ML-DFT (r2SCAN) gives Ca3Pd4 [R-3] an imaginary part of the interband dielectric function at 1.25 eV of 22.7.
ML-DFT (r2SCAN) predicts that orthorhombic SrLaCuS3 [Pnma, no. 62] (for T = 300 K) has a phonon frequency below which 50% of the heat is carried of 46.4 cm⁻¹.
ML-DFT (r2SCAN) gives tetragonal ZrV2O4 [I41/amd, no. 141] a Weiss constant θ of -883 K.
ML-DFT (r2SCAN) predicts that hexagonal SrZrSi3O9 [P-6c2, no. 188] (for T = 300 K) has a median heat-carrier speed of 3.06 km/s.
ML-r²SCAN+U gives monoclinic Li4CoCrO6 [C2, no. 5] (for T = 300 K) a percentage contribution of four-phonon processes to the scattering of heat-carrying phonons of 10.1.
ML-r²SCAN+rVV10 predicts that trigonal Ba3SeS2 [P-3m1, no. 164] has a highest zone-centre LO frequency of 248 cm⁻¹.
ML-DFT (r2SCAN) predicts that monoclinic B15NbN16 [Cm, no. 8] has a cohesive energy of 6.71 eV/atom.
ML-DFT (r2SCAN) gives orthorhombic La4SBr3 [Cmmm, no. 65] a T_vis of a 10 nm film of 67.2 %.